Ba<sub>2</sub>SiSb<sub>4</sub> (I-42d, No. 122) by ML-DFT (r2SCAN) -> estimated E<sub>gap</sub> 0.39 eV
Ba<sub>3</sub>Mo<sub>2</sub>O<sub>8</sub>(OH)<sub>2</sub> (P-1, No. 2) by ML-DFT (r2SCAN) -> hole effective mass 13.0 m0
BaGe/3C-SiC (110) metal-semiconductor junction by ML-DFT (r2SCAN) -> interfacial energy 1.99 J/m2
amorphous Si45Sr31Mg24 oxynitride with 10% N by ML-hybrid DFT (HSE06) (remark: a learned potential made the glass) -> estimated band gap E<sub>g</sub> including band-tail states 4.44 eV
Mg-In-Au compound MgIn<sub>2</sub>Au<sub>3</sub> (Cmmm, No. 65) by ML-DFT (r2SCAN) -> formation energy -0.30 eV/atom
lanthanum aluminum silicide LaAl<sub>4</sub>Si<sub>3</sub> (P-3, No. 147), (21-30) surface plane by ML-DFT (r2SCAN) -> electron work function 3.99 eV
(021) FrY(CO<sub>3</sub>)<sub>2</sub> surface (C2/c, No. 15), from the bulk band edges by ML-hybrid DFT (HSE06) -> ionisation energy 7.51 eV
CaNi3Te2 (I4/mmm) by ML-DFT (r2SCAN) -> B<sub>0</sub> 69 GPa